formula  symmetry  system  functional  remark  result
LiMgBiSe3  Cc  -  ML-HSEsol  -  static dielectric constant 18
La2Pd3PtBi2  P3m1  -  ML-r2SCAN meta-GGA  -  predicted band gap 0.0 eV
Pd5Pt6Al  Cmmm  -  ML-r2SCAN meta-GGA  -  predicted band gap 0.0 eV
Sr₄HoLu₇Ta₈ZnO₃₇  P1̄  -  ML-r2SCAN meta-GGA  -  electronic permittivity by r2SCAN 4.3
NbFeSn  P6̄2m  neutral Sn vacancy (V(Sn)), Sn-rich  ML-r2SCAN meta-GGA  -  formation energy 1.7 eV
digallium pentatelluride  P31c  -  ML-r2SCAN meta-GGA  -  electronic permittivity by r2SCAN 13
molybdenum(110)/zircon-type scandium phosphate (100) stack  -  -  ML-r2SCAN+rVV10 with HSE06 band edges  -  electron barrier 2.0 eV
YHf₄N₄  I4/m  -  ML-r2SCAN, quasi-harmonic to first order  -  mean linear thermal expansion at 300 K by r2SCAN 6 10⁻⁶/K
GaAsP (P content 25%)/GaAsP (P content 56.25%) heterostructure on GaAs₀.₁₉P₀.₈₁(110)  -  -  ML-HSE06 with spin–orbit coupling  this method failed a lab check  electron barrier from the first layer into the second 0.1 eV
hafnium(IV) nitride  Pnma  Si-on-N substitution (Si(N))  ML-r2SCAN with HSE06 band edges  further charges may be stable  transition level above valence band (+1/0) 1.7 eV
4H-SiC channel with an a-Ca₂P₂O₇ dielectric  -  -  ML-r2SCAN with hybrid band edges  a learned potential made the glass; this method failed a lab check  electron barrier 2.6 eV
CrNbMoO7  P-1  neutral Mo vacancy, Mo-rich  ML-r2SCAN+U  -  formation energy 9.7 eV
KLaO₂  P6₃/mmc  -  ML-r2SCANh  -  electronic permittivity 3.4
KAu₆In₄ (0001) surface  P6̄m2  -  ML-r2SCAN+rVV10  -  work function 3.2 eV
Ba3U2O7  C2  -  ML-r2SCAN meta-GGA  -  formation energy -3.3 eV/atom
Zr₂Ti₆Zn (1 1 0) surface  I4/mmm  -  ML-DFT-LDA  -  surface energy 2.0 J/m2